Task: estimate the ML model of a dielectric-dependent hybrid with spin–orbit coupling result for Pb0.5Sr0.5SnO3/CaSnO3 (substrate: PbZrO3(001)) (remark: this method failed a lab check).
Answer: hole barrier from Sr0.5Pb0.5SnO3 into CaSnO3 1.06 eV

Task: estimate the ML model of a dielectric-dependent hybrid with spin–orbit coupling result for PbZr0.5Sn0.5O3/NaTa0.75Nb0.25O3 on PbTiO3(001) (remark: this method failed a lab check).
Answer: hole barrier from PbZr0.5Sn0.5O3 into NaTa0.75Nb0.25O3 0.84 eV

Q: What does an ML model of a dielectric-dependent hybrid with spin–orbit coupling give for SrTi0.5Zr0.5O3/Ag0.5K0.5NbO3 (substrate: NdScO3(001)) (remark: this method failed a lab check)?
A: The hole barrier from SrZr0.5Ti0.5O3 into K0.5Ag0.5NbO3 is -0.59 eV.

Q: What does an ML model of a dielectric-dependent hybrid with spin–orbit coupling give for β-Ga0.75Al1.25O3/β-Ga1.75In0.25O3 (substrate: β-Ga2O3(−201)) (remark: this method failed a lab check)?
A: The hole barrier from β-Al1.25Ga0.75O3 into β-In0.25Ga1.75O3 is -0.40 eV.